Estimated by a model fitted to DFT

We ran ML-estimated r2SCAN+rVV10 on Li2O (111) (Fm-3m) with a LaGaO3 (100) (Pnma) overlayer and found that its work of separation (WoS) is 0.7 J m⁻². We ran ML-estimated r2SCAN+rVV10 on PbSe (111) (Fm-3m) with a Ca4P2O (001) (I4/mmm) overlayer and found that its work of separation (WoS) is 0.88 J m⁻². When I4/mmm La2O2Te(101) on P212121 BeO2H2(101) is calculated with ML-estimated r2SCAN+rVV10, the work of separation (WoS) is 0.63 J m⁻². When BaBiO3 (111) (C2/m) with a KHoS2 (10-14) (R-3m) overlayer is calculated with ML-estimated r2SCAN+rVV10, the work of separation (WoS) is 0.98 J m⁻². We ran ML-estimated r2SCAN+rVV10 on La2Pd2O5 (100) (P4_2/m) with a Zr (0001) (P6_3/mmc) overlayer (remark: this method failed a lab check: work of separation) and found that its work of separation (WoS) is 4.63 J m⁻². We ran ML-estimated r2SCAN+rVV10 on Fd-3m Si(100) on R3m MoS2(0001) and found that its work of separation (WoS) is 0.65 J m⁻². We ran ML-estimated r2SCAN+rVV10 on MgCl2 (0001) (P-3m1) with a ZrS2 (0001) (P-3m1) overlayer and found that its work of separation (WoS) is 0.22 J m⁻². We ran ML-estimated r2SCAN+rVV10 on MgPd (111) (Pm-3m) with a Ni2In3 (10-10) (P-3m1) overlayer and found that its work of separation (WoS) is 2.66 J m⁻². We ran ML-estimated r2SCAN+rVV10 on Ca3SnO (110) (Pm-3m) with a Nb3Si2 (100) (P4/mbm) overlayer (remark: this method failed a lab check: work of separation) and found that its work of separation (WoS) is 1.88 J m⁻². We ran ML-estimated r2SCAN+rVV10 on RbHoSe2 (10-11) (R-3m) with a CaMg2Sb2 (0001) (P-3m1) overlayer and found that its work of separation (WoS) is 0.46 J m⁻². We ran ML-estimated r2SCAN+rVV10 on Mo2N (001) (I4_1/amd) with an AuSn4 (110) (Ccce) overlayer and found that its work of separation (WoS) is 2.14 J m⁻². When Ta2N (0001) (P-31m) with a Cr3C (010) (Pnma) overlayer is calculated with ML-estimated r2SCAN+rVV10, the work of separation (WoS) is 6.5 J m⁻². When CuInTe2 (110) (I-42d) with a NbRu (101) (P4/mmm) overlayer is calculated with ML-estimated r2SCAN+rVV10 (remark: this method failed a lab check: work of separation), the work of separation (WoS) is 2.13 J m⁻². We ran ML-estimated r2SCAN+rVV10 on BAs (111)A (F-43m) with an YPt3 (111) (Pm-3m) overlayer (remark: this method failed a lab check: work of separation) and found that its work of separation (WoS) is 2.91 J m⁻². We ran ML-estimated r2SCAN+rVV10 on NbO (110) (Pm-3m) with a Sn (100) (I4_1/amd) overlayer and found that its work of separation (WoS) is 1.57 J m⁻². When P6/mmm LaGa2(10-11) on Cmcm BaZnOS(110) is calculated with ML-estimated r2SCAN+rVV10 (remark: this method failed a lab check: work of separation), the work of separation (WoS) is 1.56 J m⁻².